{"compound": "DyFe4Al8", "space_group": "I4/mmm", "method": "ML-r²SCAN", "resistivity times mean free path along best axis [×10⁻¹⁶ Ω m²]": 14}
{"compound": "HfMg7Ga7Ni", "space_group": "No. 166", "method": "ML-r²SCAN", "resistivity times mean free path along best axis [×10⁻¹⁶ Ω m²]": 14}
{"compound": "W6Ti7", "space_group": "No. 166", "method": "ML-r²SCAN", "resistivity times mean free path along best axis [×10⁻¹⁶ Ω m²]": 19}
{"compound": "NbWPt4", "space_group": "No. 47", "method": "ML-r²SCAN", "resistivity times mean free path along best axis [×10⁻¹⁶ Ω m²]": 5.9}
{"compound": "Ca3Hf4Zn15Pt2", "space_group": "No. 65", "method": "ML-r²SCAN", "resistivity times mean free path along best axis [×10⁻¹⁶ Ω m²]": 14}
{"compound": "Hf2TaSe6", "space_group": "No. 12", "method": "ML-r2SCAN+rVV10", "resistivity times mean free path along best axis [×10⁻¹⁶ Ω m²]": 20}
{"compound": "Sc2NiSi3", "space_group": "No. 38", "method": "ML-r²SCAN", "resistivity times mean free path along best axis [×10⁻¹⁶ Ω m²]": 12}
{"compound": "ThPd2Si2", "space_group": "No. 139", "method": "ML-r²SCAN", "resistivity times mean free path along best axis [×10⁻¹⁶ Ω m²]": 9}
{"compound": "YAu5Ga2", "space_group": "No. 71", "method": "ML-r²SCAN", "resistivity times mean free path along best axis [×10⁻¹⁶ Ω m²]": 12}
{"compound": "La2Rh4Pt3Bi", "space_group": "No. 115", "method": "ML-r²SCAN", "resistivity times mean free path along best axis [×10⁻¹⁶ Ω m²]": 16}
{"compound": "Zr3Sc6Ti2Co2Ir4", "space_group": "No. 156", "method": "ML-r²SCAN", "resistivity times mean free path along best axis [×10⁻¹⁶ Ω m²]": 19}
{"compound": "V5NiIr4", "space_group": "P4/mmm", "method": "ML-r²SCAN", "resistivity times mean free path along best axis [×10⁻¹⁶ Ω m²]": 5.9}
{"compound": "Pu3Co4As4", "space_group": "No. 6", "method": "ML-r²SCAN", "resistivity times mean free path along best axis [×10⁻¹⁶ Ω m²]": 36}
{"compound": "Mg2Ag6Zn3", "space_group": "No. 12", "method": "ML-r²SCAN", "resistivity times mean free path along best axis [×10⁻¹⁶ Ω m²]": 10}
{"compound": "Ca5Au2In", "space_group": "No. 140", "method": "ML-r²SCAN", "resistivity times mean free path along best axis [×10⁻¹⁶ Ω m²]": 27}
{"compound": "LaPdCuGa", "space_group": "No. 160", "method": "ML-r²SCAN", "resistivity times mean free path along best axis [×10⁻¹⁶ Ω m²]": 10}
{"compound": "SrRhAl4Si2", "space_group": "No. 123", "method": "ML-r²SCAN", "resistivity times mean free path along best axis [×10⁻¹⁶ Ω m²]": 25}
{"compound": "Sc3HfZn8", "space_group": "P3m1", "method": "ML-r²SCAN", "resistivity times mean free path along best axis [×10⁻¹⁶ Ω m²]": 17}
{"compound": "MgPd2Ga5", "space_group": "No. 71", "method": "ML-r²SCAN", "resistivity times mean free path along best axis [×10⁻¹⁶ Ω m²]": 11}
{"compound": "Sr2LaMg4Sc2Cu27", "space_group": "No. 166", "method": "ML-r²SCAN", "resistivity times mean free path along best axis [×10⁻¹⁶ Ω m²]": 12}
{"compound": "La2NbFe6Co3", "space_group": "No. 166", "method": "ML-r²SCAN", "resistivity times mean free path along best axis [×10⁻¹⁶ Ω m²]": 19}
{"compound": "SnMn4N3", "space_group": "P63/mmc", "method": "ML-r²SCAN", "resistivity times mean free path along best axis [×10⁻¹⁶ Ω m²]": 17}
{"compound": "Sc5Zn4Fe", "space_group": "No. 123", "method": "ML-r²SCAN", "resistivity times mean free path along best axis [×10⁻¹⁶ Ω m²]": 10}
{"compound": "Sr3Sc3Al8Bi4", "space_group": "No. 166", "method": "ML-r²SCAN", "resistivity times mean free path along best axis [×10⁻¹⁶ Ω m²]": 29}